Estimates, from a fitted model

Re: ML-estimated elastic constant C33 of LuNi2B2Si
It's 300 gigapascals.